Machine-learning estimates, not calculations

Pnma ZrPtGe(001) on P-4m2 AlGaAs2(100) [zincblende (110)]
functional: ML-r2SCAN+rVV10
remark: this method failed a lab check: work of separation
ideal work of separation: 1.83 J/m^2

Mg(0001) on PdGe(111)
functional: ML-r2SCAN+rVV10
ideal work of separation: 2.11 J/m^2

Cmcm Hf3AlN(021) on Cmc21 MoP2(010)
functional: ML-r2SCAN+rVV10
ideal work of separation: 3.83 J/m^2

Cu₃NbS₄(110) on ZnSnF₆(011̄2)
functional: ML-r2SCAN+rVV10
ideal work of separation: 0.54 J/m^2

TiIr₃(110) on VB₂(101̄1)
functional: ML-r2SCAN+rVV10
ideal work of separation: 4.42 J/m^2

MnAl(201) on NaInSe₂(011̄2)
functional: ML-r2SCAN+rVV10
remark: this method failed a lab check: work of separation
ideal work of separation: 1.62 J/m^2

Pm-3m HfRu(110) on Pnma SrHfO3(001)
functional: ML-r2SCAN+rVV10
remark: this method failed a lab check: work of separation
ideal work of separation: 2.43 J/m^2

P63/mcm Sc5Si3(10-10) on P6/mmm LaCu2(10-11)
functional: ML-r2SCAN+rVV10
ideal work of separation: 2.36 J/m^2